{"compound": "K4Mn3Zn(PO4)4", "space_group": "Pm", "method": "ML-r2SCAN+U shifted to the HSE06 gap", "limiting efficiency of a 0.5-micrometre-thick solar cell based on the direct absorption spectrum [%]": 0}
{"compound": "C26H34N4O10", "space_group": "No. 2", "method": "ML-r2SCAN+rVV10 shifted to the HSE06 gap", "limiting efficiency of a 0.5-micrometre-thick solar cell based on the direct absorption spectrum [%]": 0}
{"compound": "RhTi2F11", "space_group": "No. 38", "method": "ML-r2SCAN shifted to the HSE06 gap", "limiting efficiency of a 0.5-micrometre-thick solar cell based on the direct absorption spectrum [%]": 1}
{"compound": "Fr2NaScI6", "space_group": "No. 225", "method": "ML-r2SCAN+rVV10 shifted to the HSE06 gap", "limiting efficiency of a 0.5-micrometre-thick solar cell based on the direct absorption spectrum [%]": 1}
{"compound": "Ca7MgMo8O32", "space_group": "No. 82", "method": "ML-r2SCAN shifted to the HSE06 gap", "limiting efficiency of a 0.5-micrometre-thick solar cell based on the direct absorption spectrum [%]": 0}
{"compound": "Gd5TiGeN2O8", "space_group": "No. 1", "method": "ML-r2SCAN shifted to the HSE06 gap", "limiting efficiency of a 0.5-micrometre-thick solar cell based on the direct absorption spectrum [%]": 12}
{"compound": "Sr2AgIrO6", "space_group": "P-1", "method": "ML-r2SCAN shifted to the HSE06 gap", "limiting efficiency of a 0.5-micrometre-thick solar cell based on the direct absorption spectrum [%]": 29}
{"compound": "C11H11TeN2O2", "space_group": "No. 36", "method": "ML-r2SCAN+rVV10 shifted to the HSE06 gap", "limiting efficiency of a 0.5-micrometre-thick solar cell based on the direct absorption spectrum [%]": 12}